# Estimates from a network trained on simulations (not simulated directly)

We ran ML-r2SCAN+rVV10 on Mo(110)/rutile-type SnO2(101) (remark: this method failed a lab check) and found that its work of separation is 3.6 J/m^2.